These calculated values have been blurred a little, so none is exact

4H-carborundum, vanadium substitutional on Si adjacent to a C vacancy defect
functional: approximate HSE
binding energy for EF at the CBM (positive if bound): 1.93 eV

HfSiO4 (space group I41/amd), P on Si's site next to a vacancy of Si
functional: approximate HSE
remark: P_Si–v_Si(-3) may not be converged; P_Si–v_Si can rearrange into a lower defect; v_Si(-4) may not be converged; v_Si can rearrange into a lower defect
binding energy for P(Si)⁺¹ + v(Si)⁻⁴ -> (P(Si)–v(Si))⁻³ (positive if bound): 0.98 eV

ZrO2 (space group P21/c), C migration by the vacancy mechanism, monoclinic, on O's site, paired with a vacancy of O, charge 0
functional: approximate r²SCAN
Em along [0 1 0]: 2.27 eV

zircon (ZrSiO4), P substitutional on Si adjacent to a Si vacancy defect
functional: approximate HSE
remark: the host may rearrange around P_Si–v_Si(+2); P_Si–v_Si can rearrange into a lower defect; a lower state of P_Si–v_Si(+2) may be missing; v_Si(0) can rearrange into a lower defect; the host may rearrange around v_Si(0); v_Si can rearrange into a lower defect
binding energy for P(Si)⁺¹ + v(Si)⁰ + h⁺ -> (P(Si)–v(Si))⁺² (positive if bound): 0.97 eV

zinc blende GeSi, B substitutional on Si adjacent to a Si vacancy defect, an ordered alloy
functional: approximate HSE
remark: B_Si–v_Si can rearrange into a lower defect; B_Si(-1) can rearrange into a lower defect
binding energy for neutral defects (positive if bound): 0.62 eV

α-quartz silicon dioxide, Mg substitutional on Si adjacent to a S substitutional on O
functional: approximate HSE
binding energy for Mg(Si)⁻¹ + S(O)⁰ -> (Mg(Si)–S(O))⁻¹ (positive if bound): 2.82 eV

gallium(III) arsenide, Ti diffusing interstitially, +2 charge state, unpaired electrons: 2
functional: approximate r²SCAN
Em (3D): 0.75 eV

monoclinic HfO2 (space group P21/c), Ba on Hf's site next to Sn on Hf's site
functional: approximate HSE
remark: some electrons of Ba_Hf–Sn_Hf(-4) may be the host's own; the host may rearrange around Ba_Hf–Sn_Hf(-4)
binding energy for Ba(Hf)⁻² + Sn(Hf)⁻² -> (Ba(Hf)–Sn(Hf))⁻⁴ (positive if bound): -0.92 eV

ordered ferroelectric hafnium zirconate, Sb diffusing interstitially, +5 charge state
functional: approximate r²SCAN
remark: The r2SCAN search in the smaller supercell gave a path whose top lies 0.3 eV above this path's highest saddle in that same cell; In r2SCAN the search met a form with two or more host atoms on other elements' sites, 2.4 eV under the path's top
migration energy for two-dimensional diffusion in the (0 1 0) plane: 2.26 eV

aluminium arsenide, O substitutional on As adjacent to a Si substitutional on Al
functional: approximate HSE
binding energy for O(As)⁻¹ + Si(Al)⁺¹ -> (O(As)–Si(Al))⁰ (positive if bound): 1.36 eV

diamond cubic Si (space group Fd-3m), Sb on Si's site next to interstitial O
functional: approximate HSE
binding energy for EF at the CBM (positive if bound): -0.02 eV

Ga2O3 (space group C2/m), Hf migration by the vacancy mechanism, β-phase, on Ga's site, paired with a vacancy of Ga, charge -2
functional: approximate r²SCAN
remark: r2SCAN's barrier changed by -0.35 eV from the smaller supercell to the larger, so it may not be converged in the cell's size
Em along [0 1 0]: 2.66 eV